# Values estimated by a neural network for materials that may not exist (not calculations)

At the ML-r2SCAN level, a (100)-oriented monoclinic BaNa6Sc2Se2S6 surface [P21/c, #14] shows an energy of filled surface states above the top of the valence band of 0.161 eV. According to ML-r2SCAN, the (010) surface plane of orthorhombic Na2SnO3 (sodium tin oxide) [Imm2, #44] has an energy of filled surface states above the top of the valence band of 0.282 eV. At the ML-r2SCAN level, a (10-2)-oriented monoclinic TeO3 surface [P21/c, #14] shows an energy of filled surface states above the top of the valence band of 1.10 eV. According to ML-r2SCAN, a (102)-oriented triclinic ordered Ti0.25Zr0.75O2 surface [P-1, #2] has an energy of filled surface states above the top of the valence band of 0.231 eV. At the ML-r2SCAN level, the (100) surface plane of orthorhombic CaSr2TiSe5 (calcium strontium titanium selenide) [Immm, #71] shows an energy of filled surface states above the top of the valence band of 0.226 eV. According to ML-r2SCAN+rVV10, the (130) surface plane of tetragonal Ca4SnTe5 (calcium tin telluride) [I4, #79] has an energy of filled surface states above the top of the valence band of 0.129 eV. At the ML-r2SCAN level, the (011) surface of AgLu4(PO4)6 [P-1] shows an energy of filled surface states above the top of the valence band of 0.219 eV. According to ML-r2SCAN+U+rVV10, the (01-15) surface plane of rhombohedral FeCl3 (iron chloride) [R-3, #148] has an energy of filled surface states above the top of the valence band of 0.205 eV. According to ML-r2SCAN+rVV10, the (010) surface plane of orthorhombic BaLaAgSe3 (barium lanthanum silver selenide) [Cmcm, #63] has an energy of filled surface states above the top of the valence band of 0.184 eV. According to ML-r2SCAN, the (10-1) surface plane of monoclinic MoO3 (molybdenum oxide) [Pc, #7] has an energy of filled surface states above the top of the valence band of 0.431 eV. According to ML-r2SCAN+rVV10, the (010) surface of U4H3Se4Br23 [P-1] has an energy of filled surface states above the top of the valence band of 0.237 eV. According to ML-r2SCAN, the (01-11) surface plane of trigonal ScLu2F9 (scandium lutetium fluoride) [P-3m1, #164] has an energy of filled surface states above the top of the valence band of 0.96 eV. At the ML-r2SCAN+U level, the (101) surface of ZnCu4O5 [C2/m] shows an energy of filled surface states above the top of the valence band of 0.172 eV. At the ML-r2SCAN level, the (1-11) surface plane of triclinic Zr2Au2InSb (zirconium gold indium antimonide) [P1, #1] shows an energy of filled surface states above the top of the valence band of 0.216 eV. At the ML-r2SCAN level, the (10-11) surface plane of rhombohedral CoF3 (cobalt fluoride) [R-3c, #167] shows an energy of filled surface states above the top of the valence band of 0.92 eV. At the ML-r2SCAN+U level, a (021)-oriented orthorhombic ZnSi2O5 surface [Cmcm, #63] shows an energy of filled surface states above the top of the valence band of 0.437 eV.